Values estimated by a neural network for known or invented materials (not first-principles results).

* I-42d MgGeAs2(100) on P63/mmc WS2(0001): ML-r2SCAN+rVV10 (remark: this method failed a lab check) work of separation 0.26 J/m^2
* LuRh2(111) [Fd-3m] on top of InS(010) [Pnnm], coincidence cell 3: ML-r2SCAN+rVV10 (remark: this method failed a lab check) work of separation 2.82 J/m^2
* PrNbO4(010) [C2/c] on top of MoSe2(0001) [P6_3/mmc]: ML-r2SCAN+rVV10 (remark: this method failed a lab check) work of separation 0.39 J/m^2
* P-3m1 Ag2F(10-10) on R-3m Ba2NF(10-14): ML-r2SCAN+rVV10 (remark: this method failed a lab check) work of separation 1.68 J/m^2
* La(0001) [P6_3/mmc] on top of LaSF(001) [P4/nmm]: ML-r2SCAN+rVV10 (remark: this method failed a lab check) work of separation 1.50 J/m^2
* AgInS2(101) [I-42d] on top of HfS3(001) [P2_1/m]: ML-r2SCAN+rVV10 (remark: this method failed a lab check) work of separation 0.22 J/m^2
* P63/mmc PtSn(10-11) on P-4m2 InGaAs2(100) [zincblende (110)]: ML-r2SCAN+rVV10 (remark: this method failed a lab check) work of separation 1.57 J/m^2
* Ta(110) [Im-3m] on top of NaF(100) [Fm-3m]: ML-r2SCAN+rVV10 (remark: this method failed a lab check) work of separation 0.43 J/m^2
* Pt2Si(101) [I4/mmm] on top of ZnSiO3(100) [C2/c]: ML-r2SCAN+rVV10 (remark: this method failed a lab check) work of separation 1.27 J/m^2
* AlP(110) [F-43m] on top of SrTa2O6(100) [Pnma]: ML-r2SCAN+rVV10 (remark: this method failed a lab check) work of separation 1.40 J/m^2
* SrO(100) [Fm-3m] on top of TaN(100) [Fm-3m]: ML-r2SCAN+rVV10 (remark: this method failed a lab check) work of separation 0.96 J/m^2
* VP(10-10) [P6_3/mmc] on top of PbSb2O6(10-11) [P-31m]: ML-r2SCAN+rVV10 (remark: this method failed a lab check) work of separation 1.37 J/m^2
* La(0001) [P6_3/mmc] on top of ScP(110) [F-43m]: ML-r2SCAN+rVV10 (remark: this method failed a lab check) work of separation 1.84 J/m^2
* F-43m BP(110) on Fd-3m C(110), fit 3: ML-r2SCAN+rVV10 (remark: this method failed a lab check) work of separation 3.85 J/m^2
* HfO2(010) [Pbca] on top of CdZnTe2(100) [P-4m2] [zincblende (110)]: ML-r2SCAN+rVV10 (remark: this method failed a lab check) work of separation 0.68 J/m^2
* TiW(100) [Fd-3m] [bcc (100)] on top of BaTiO3(210) [P4mm]: ML-r2SCAN+rVV10 (remark: this method failed a lab check) work of separation 2.22 J/m^2
* Lu2O3(100) [Ia-3] on top of ZnS(110) [F-43m]: ML-r2SCAN+rVV10 (remark: this method failed a lab check) work of separation 1.32 J/m^2
* MnF2(110) [P4_2/mnm] on top of Ba4Sb2O(001) [I4/mmm]: ML-r2SCAN+rVV10 (remark: this method failed a lab check) work of separation 0.83 J/m^2
* CuAlSe2(101) [I-42d] on top of Cr(100) [Im-3m]: ML-r2SCAN+rVV10 (remark: this method failed a lab check) work of separation 1.72 J/m^2
* Sn(101) [I4_1/amd] on top of Sr3P4(010) [Fdd2]: ML-r2SCAN+rVV10 (remark: this method failed a lab check) work of separation 0.84 J/m^2
* AuZn(110) [Pm-3m] on top of Ti3Ge(101) [I-4]: ML-r2SCAN+rVV10 (remark: this method failed a lab check) work of separation 3.15 J/m^2
* Co2MnGe(110) [Fm-3m] on top of SrY2O4(001) [Pnma]: ML-r2SCAN+rVV10 (remark: this method failed a lab check) work of separation 1.25 J/m^2
* P4/mbm YB4(100) on P4/mmm MnIr(110): ML-r2SCAN+rVV10 (remark: this method failed a lab check) work of separation 3.31 J/m^2
* BaZnO2(0001) [P3_121] on top of NbTe4(100) [P4/mcc]: ML-r2SCAN+rVV10 (remark: this method failed a lab check) work of separation 0.73 J/m^2